C16H24CoNaO10 (space group R3) was studied in ML-r2SCAN+rVV10, where its splitting of the top two valence bands equals 0.005 eV.

Within ML-r2SCAN, monoclinic CaSb2Al4O12 (space group C2/c) is found to have a splitting of the top two valence bands of 0.087 eV.

cubic Na4Ga3Sn3O12I (space group P-43n) was studied in ML-r2SCAN, where its splitting of the top two valence bands equals 0.000 eV.

Cs2SnF4 (space group Fmm2) was studied in ML-r2SCAN, where its splitting of the top two valence bands equals 1.945 eV.

monoclinic CsAlGe2O6 (space group C2/c) was studied in ML-r2SCAN, where its splitting of the top two valence bands equals 0.006 eV.

Within ML-r2SCAN+rVV10, triclinic Ba16ZrSn7S32 (space group P1) is found to have a splitting of the top two valence bands of 0.003 eV.

monoclinic Mn2Fe3F15 (space group C2/c) was studied in ML-r2SCAN, where its splitting of the top two valence bands equals 0.100 eV.

orthorhombic Ra2H3F (space group Pmc21) was studied in ML-r2SCAN, where its splitting of the top two valence bands equals 0.070 eV.

Within ML-r2SCAN, triclinic KPrHAs3O10 (space group P-1) is found to have a splitting of the top two valence bands of 0.007 eV.

BaCaSnAs2 (space group Cmc21) was studied in ML-r2SCAN+rVV10, where its splitting of the top two valence bands equals 0.260 eV.

orthorhombic BaTiO(TeO3)2 (space group Ama2) was studied in ML-r2SCAN+rVV10, where its splitting of the top two valence bands equals 0.060 eV.

orthorhombic Ba3SrZn4P4H4 (space group Pmn21) was studied in ML-r2SCAN, where its splitting of the top two valence bands equals 0.006 eV.